A fitted model's guesses

Within ML-r2SCAN+rVV10, Ba3Be2ZnCu6S8O4 (space group R3) (remark: without LO-TO splitting) is found to have a highest zone-center phonon of 887 cm⁻¹.
Within ML-r2SCAN meta-GGA, WCr2Ga (space group Ama2) (remark: without LO-TO splitting) is found to have a highest zone-center phonon of 283 cm⁻¹.
Within ML-PBEsol+U, KFeCrF6 (space group C2/c) (remark: without LO-TO splitting) is found to have a highest zone-center phonon of 550 cm⁻¹.
Within ML-r2SCAN meta-GGA, Ba8AgAu5 (space group I-4) (remark: without LO-TO splitting) is found to have a highest zone-center phonon of 113 cm⁻¹.
Within ML-r2SCAN+rVV10, NaLa2GaS5 (space group P-1) (remark: without LO-TO splitting) is found to have a highest zone-center phonon of 379 cm⁻¹.
Hf8Nb2Fe3PdN9 (space group F-43m) was studied in ML-r2SCAN meta-GGA (remark: without LO-TO splitting), where its highest zone-center phonon equals 669 cm⁻¹.
Within ML-r2SCAN meta-GGA, Ag2B2Se3S (space group C2) (remark: without LO-TO splitting) is found to have a highest zone-center phonon of 627 cm⁻¹.
Within ML-HSE06 hybrid DFT, HgYHoCO6 (space group Pc) (remark: without LO-TO splitting) is found to have a highest zone-center phonon of 1352 cm⁻¹.
BaAl (space group Cmcm) was studied in ML-r2SCAN meta-GGA (remark: without LO-TO splitting), where its highest zone-center phonon equals 297 cm⁻¹.
Within ML-r2SCAN+rVV10, TaCuTeF14 (space group Fddd) (remark: without LO-TO splitting) is found to have a highest zone-center phonon of 796 cm⁻¹.
ordered SrMg0.5Zn0.5OS (space group P3m1) was studied in ML-r2SCAN meta-GGA (remark: without LO-TO splitting), where its highest zone-center phonon equals 633 cm⁻¹.
Within ML-r2SCAN meta-GGA, Y3BeCrS7 (space group P63) (remark: without LO-TO splitting) is found to have a highest zone-center phonon of 544 cm⁻¹.
Within ML-r2SCAN+rVV10, SiW4Se10 (space group R3m) (remark: without LO-TO splitting) is found to have a highest zone-center phonon of 394 cm⁻¹.
Within ML-r2SCAN meta-GGA, BaAg2HfS4 (space group I222) (remark: without LO-TO splitting) is found to have a highest zone-center phonon of 360 cm⁻¹.
H3Na2F8 (space group C2/m) was studied in ML-r2SCAN+rVV10 (remark: without LO-TO splitting), where its highest zone-center phonon equals 2338 cm⁻¹.
Within ML-r2SCANh, Na2Hf(CN2)3 (space group P312) (remark: without LO-TO splitting) is found to have a highest zone-center phonon of 2210 cm⁻¹.
Within ML-r2SCAN+rVV10, Rb2ZnI4 (space group Pnma) (remark: without LO-TO splitting) is found to have a highest zone-center phonon of 186 cm⁻¹.
Within ML-r2SCAN+rVV10, GeTe3Ir4S16 (space group C2/m) (remark: without LO-TO splitting) is found to have a highest zone-center phonon of 407 cm⁻¹.
Ti4GaC3 MAX phase was studied in ML-r2SCAN meta-GGA (remark: without LO-TO splitting), where its highest zone-center phonon equals 698 cm⁻¹.
SrSiTeO6 (space group P312) was studied in ML-r2SCAN meta-GGA (remark: without LO-TO splitting), where its highest zone-center phonon equals 775 cm⁻¹.
La2BeO4 (space group P21/c) was studied in ML-r2SCAN meta-GGA (remark: without LO-TO splitting), where its highest zone-center phonon equals 818 cm⁻¹.
Within ML-r2SCAN meta-GGA, pyrochlore Gd2Sn2O7 (remark: without LO-TO splitting) is found to have a highest zone-center phonon of 731 cm⁻¹.
Ca2AgYS4 (space group Fmm2) was studied in ML-r2SCAN meta-GGA (remark: without LO-TO splitting), where its highest zone-center phonon equals 305 cm⁻¹.
LiNa2PO4 (space group P21/c) was studied in ML-r2SCAN meta-GGA (remark: without LO-TO splitting), where its highest zone-center phonon equals 1114 cm⁻¹.